ML estimates (not calculations)

With ML-r2SCAN, we obtain for Rb2TlCd2F7 (space group I4/mmm, No. 139) an electron effective mass of 0.7 electron masses. With ML-r2SCAN, we obtain for Sr2Li8P4H6O15 (space group Ama2) an electron effective mass of 1.1 electron masses. With ML-r2SCAN, we obtain for Tl2PaF7 (space group C2/c, No. 15) an electron effective mass of 30 electron masses. Calculations on AsCl2F2 (space group Immm, No. 71) with ML-r2SCAN+rVV10 yield an electron effective mass of 2.0 electron masses. Calculations on HfMg2Ge2O8 (space group C2/m, No. 12) with ML-r2SCAN+rVV10, without spin-orbit coupling, over all directions yield an electron effective mass of 0.4 electron masses. Calculations on ZnSi2O5 (space group C2221, No. 20) with ML-r2SCAN yield an electron effective mass of 0.5 electron masses. Calculations on Cs3Na3LiAg9O8 (space group P-1) with ML-r2SCAN yield an electron effective mass of 1.2 electron masses. With ML-r2SCAN, we obtain for Cs2AgAl3F12 (space group R-3m, No. 166) an electron effective mass of 0.6 electron masses.